These calculated values have been blurred a little, so none is exact.

For migration of the germanium interstitial in boron nitride (No. 194, hexagonal, neutral, unpaired electrons: 2), the migration barrier (within the (0 0 1) plane) at the approximate DFT (r2SCAN) level of theory is 0.23 eV.
With the approximate r2SCAN+rVV10 with HSE06 band edges functional, the electron barrier from the lower sheet into the upper for MgAl2Se4 on Bi2Se3 (remark: unreliable, as it has next to no gap) works out to about 1.98 eV.
If you need the valence band offset (In0.5Al0.5As less In0.5Ga0.5As) for the interface between In0.5Al0.5As and the In0.5Ga0.5As(001) substrate, approximate DFT (r2SCAN) gives -0.1 eV.
Note on Ca on Al's site next to Ca on Al's site in alpha-Al2O3 (R-3c): binding energy (positive if they attract) (between neutral defects) with approximate hybrid DFT (HSE06) is about 0.70 eV.
As for the zirconium–scandium complex (ZrHf–ScHf) in o-hafnium oxide (No. 29), the transition level above valence band (0/-1) with approximate hybrid DFT (HSE06) comes out at about 0.6 eV.
What does approximate DFT (r2SCAN) give for the free energy of segregation to grain boundaries of hydrogen in nickel at 550 K? about -0.40 eV.
Approximate r2SCAN+rVV10 with HSE06 band edges puts the hole barrier for cubic C(111) with a NbTe4(100) overlayer (remark: this method failed a lab check: a barrier's change between two metals on one substrate) at 1.50 eV.
For the binding energy (positive if they attract) (Fermi level at the conduction band's bottom) of Na on Cd's site next to interstitial H in zinc-blende CdTe (F-43m), approximate hybrid DFT (HSE06) yields about 0.0 eV.
The approximate DFT (r2SCAN) prediction for the free energy of segregation to grain boundaries of Fe in Pt at 650 K is 0.06 eV.
Approximate DFT (r2SCAN) migration barrier (along [0 1 0]) for Cl migration by the interstitial mechanism in Ga2O3 (C2/m, β-phase, charge -1): about 0.02 eV.
We consider sulfur substituted for nitrogen at the interface of Al0.25Ga0.75N grown on GaN(0001) (2.85×10¹⁴ per cm²), for which the approximate hybrid DFT (HSE06) segregation energy (from the interior of Al0.25Ga0.75N) is about -0.20 eV.
The table lists the approximate HSE06 + spin-orbit coupling segregation energy from the bulk for a-Ti0.33(Si,Ge)0.67/Si0.5Ge0.5 contact sample 2 with Sb incorporated on Ge site 4 (layer 1, neighbouring atoms: 2 Ti, 2 Ge, 1 Si) as about -1.36 eV.
If you need the vacancy formation energy for Mg migration by the vacancy mechanism in Ru (P63/mmc, hcp, on Ru's site, paired with a vacancy of Ru), approximate DFT (r2SCAN) gives about 2.9 eV.
For reference, the approximate DFT (r2SCAN) migration barrier (in all three dimensions) for boron-vacancy-assisted migration of boron-site scandium in boron arsenide (No. 216, zinc-blende, -3 charge state) is about 3.9 eV.
The approximate hybrid DFT (HSE06) data give the binding energy (positive if they attract) (between neutral defects) for the zinc–germanium complex (ZnGa–GeGa) in wurtzite gallium nitride as 3.20 eV.
